Within ML-r²SCAN+rVV10 with HSE06 band edges, LiYF4(101) (scheelite structure) covered by Pt(111) is found to have an electron barrier of 5.36 eV. Within ML-r²SCAN, Y3ScZn2Si4Ni3 [P-3m1] is found to have a bulk modulus of 110 GPa. MgPoP2 [#122] was studied in ML-HSE06 with spin-orbit coupling, where its estimated band gap equals 1.02 eV. Within ML-r²SCAN+rVV10 with HSE06 band edges, substitutional Nb on the Zr site (Nb_Zr) in zirconium disulfide [#166] (optimal growth conditions for forming the defect) (remark: further charges may be stable) is found to have a formation energy with Fermi level in mid gap of 0.53 eV. a (110)-oriented rhenium dioxide surface [#227] was studied in ML-r²SCAN, where its surface energy equals 1.15 J/m². The dilute limit of Co doping in tin [#141] was studied in ML-r²SCAN, where its heat of solution from its element equals 1.30 eV. amorphous 61.1ZnO–21.5La2O3–17.4Ta2O5 (mol%) was studied in ML-r²SCAN+rVV10 (remark: a learned potential made the glass), where its formation energy equals -2.80 eV/atom. a hexagonal YGa2(0001)/X1-La2SiO5(100) stack was studied in ML-r²SCAN+rVV10 with HSE06 band edges (remark: this method failed a lab check), where its electron barrier equals 1.40 eV. Within ML-r²SCAN, a (130)-oriented TaVCo2Si2 surface [#26] is found to have a work function of 4.55 eV. Within ML-r²SCAN+D3, amorphous Te41Se59 (remark: a learned potential made the glass) is found to have a formation energy of 0.08 eV/atom. Within ML-r²SCAN+U, CoBiCrO4 [#74] (at T = 300 K) is found to have an isotopically pure lattice thermal conductivity of 6.9 W/(m K). Within ML-r²SCAN, Na2TiSi4SnO12 [#142] is found to have an energy of formation of -2.74 eV per atom.